Estimates, from a fitted model

# ML-estimated elastic constant c44 [gigapascals]; ML-estimated bulk modulus B [gigapascals]; ML-estimated Debye temperature Θ_D [K]
V10In2Fe3, 75, 169, 423
CuF (copper(I) fluoride), 16.0, 62, 233
H₃P, 1.98, 4.73, 235
S₀.₉₄Sr₀.₀₆, 5.6, 11.5, 194
Nb₀.₇Mo₀.₃, 38.9, 199, 324
cubic Yb₂Zr₂O₇ (Fd3̄m), 95, 182, 503
Zr(TeO₄)₂, 100, 128, 489
Fe2.925Ca0.081Mg0.069Al1.9Ge0.9Si2.1O12, 88, 176, 675